Machine-learning estimates, not calculations

| formula | symmetry | case | theory | migration barrier [eV] |
|---|---|---|---|---|
| HfO2 | P21/c | Re migration by the interstitial mechanism, monoclinic, charge +1 | estimated HSE06 hybrid DFT | 3.33 |
| orthorhombic yttrium trifluoride | - | interstitial N (N_i) diffusion, q=-1 | ML-estimated r2SCAN meta-GGA | 0.89 |
| wurtzite beryllia | - | interstitial Mo (Mo_i) diffusion, q=+2 | ML-predicted r2SCAN meta-GGA | 2.24 |
| α-quartz silicon dioxide | - | interstitial Se (Se_i) diffusion, q=0 | ML-r2SCAN meta-GGA | 0.67 |
| BAs | F-43m | Cr migration by the interstitial mechanism, zinc-blende, charge +3 | ML-HSE06 hybrid DFT | 2.51 |
| ordered zincblende SiGe | - | interstitial vanadium diffusion, q=+1 | surrogate r2SCAN meta-GGA | 0.99 |
| 3C-carborundum | - | interstitial Ti (Ti_i) diffusion, q=0 | ML-estimated r2SCAN meta-GGA | 2.18 |
| zincblende zinc(II) selenide | - | interstitial Hf (Hf_i) diffusion, q=+1 | estimated HSE06 hybrid DFT | 1.52 |